Q: What does ML-r2SCANh give for Ag2GeHgSe3Te (P1)?
A: The high-frequency dielectric constant ε∞ is 9.

Task: estimate the ML-r2SCAN+U and HSE06 result for CuInCr4Se8 (F-43m).
Answer: high-frequency dielectric constant ε∞ 10

Task: estimate the ML-r2SCAN result for AgK2O4V (Fddd).
Answer: electronic part of the relative permittivity at the r²SCAN level 3.3

Task: estimate the ML-HSEsol result for I16Nb8S3Se9 (C2).
Answer: high-frequency dielectric constant ε∞ 5.8

Task: estimate the ML-HSE06 result for Ac2Ca2HoO14V3 (P3m1).
Answer: high-frequency dielectric constant ε∞ 3.7

Q: What does ML-r2SCAN give for CaS2 (I4/mcm)?
A: The electronic part of the relative permittivity at the r²SCAN level is 5.5.

Q: What does ML-r2SCAN give for RbY3Al2Se6 (P3121)?
A: The electronic part of the relative permittivity at the r²SCAN level is 7.1.

Task: estimate the ML-r2SCAN result for BaMg3O12Si4 (C2).
Answer: high-frequency dielectric constant ε∞ 2.8

Q: What does ML-r2SCAN give for Sr3Sn4Ge4S12 (Cc)?
A: The electronic part of the relative permittivity at the r²SCAN level is 8.

Q: What does ML-HSE06 give for Al4SbAs3 (P-43m)?
A: The high-frequency dielectric constant ε∞ is 9.

Task: estimate the ML-HSE06 result for ordered Ba0.2Ca0.8O (R-3m).
Answer: high-frequency dielectric constant ε∞ 3.5

Q: What does ML-r2SCAN give for ErO4Pa (I41/amd)?
A: The electronic part of the relative permittivity at the r²SCAN level is 5.1.

Task: estimate the ML-r2SCAN and r2SCAN+rVV10 result for ClNa (Fm-3m).
Answer: high-frequency dielectric constant ε∞ 2.4

Task: estimate the ML-HSE06 result for GeO6PdTe (P-31c).
Answer: high-frequency dielectric constant ε∞ 4.4

Q: What does ML-r2SCAN give for ordered Sb2Te1.5S1.5 (Pmc21)?
A: The electronic part of the relative permittivity at the r²SCAN level is 19.

Q: What does ML-r2SCAN give for Bi2MoO6 (P42/mnm)?
A: The high-frequency dielectric constant ε∞ is 8.

Task: estimate the ML-r2SCAN and HSE06 result for CrS3Sc (R-3).
Answer: high-frequency dielectric constant ε∞ 8

Task: estimate the ML-HSE06 result for Ba2O8RaSr (I-42m).
Answer: high-frequency dielectric constant ε∞ 3.2

Task: estimate the ML-HSE06 result for Ra2BiTaO6 (R-3).
Answer: high-frequency dielectric constant ε∞ 4.8

Q: What does ML-r2SCAN+U and HSE06 give for Fe7O27Ti6Y3Zn2 (C2/c)?
A: The high-frequency dielectric constant ε∞ is 5.1.

Q: What does ML-r2SCAN and r2SCAN+rVV10 give for Be5Cl15CsPbSr (P-1)?
A: The high-frequency dielectric constant ε∞ is 2.8.

Q: What does ML-r2SCAN and r2SCAN+rVV10 give for Cs2I4Mg (P21/m)?
A: The high-frequency dielectric constant ε∞ is 3.0.

Task: estimate the ML-HSE06 result for Ba2YSiSbO8 (C2).
Answer: high-frequency dielectric constant ε∞ 3.2

Q: What does ML-HSE06 give for GeNNa (P63mc)?
A: The high-frequency dielectric constant ε∞ is 6.1.

Task: estimate the ML-r2SCAN result for AlSF (P4/nmm).
Answer: electronic part of the relative permittivity at the r²SCAN level 3.9

Q: What does ML-r2SCAN give for ordered Cs0.5Li0.5SnCl3 (P-3)?
A: The high-frequency dielectric constant ε∞ is 3.3.

Q: What does ML-r2SCAN+U and HSE06 give for MoO3Zn (C2/c)?
A: The high-frequency dielectric constant ε∞ is 6.1.

Q: What does ML-HSE06 give for CN2S2 (C2/m)?
A: The high-frequency dielectric constant ε∞ is 3.6.

Task: estimate the ML-r2SCAN result for LaGeSe3 (P21/c).
Answer: electronic part of the relative permittivity at the r²SCAN level 7.8

Q: What does ML-r2SCAN give for F12NbO9Ta2V3 (C2/m)?
A: The high-frequency dielectric constant ε∞ is 3.4.

Q: What does ML-r2SCAN give for AgPb2Rb2S15Ta3Ti2 (Cm)?
A: The high-frequency dielectric constant ε∞ is 7.8.

Task: estimate the ML-HSE06 result for KYSiS4 (P21).
Answer: high-frequency dielectric constant ε∞ 4.2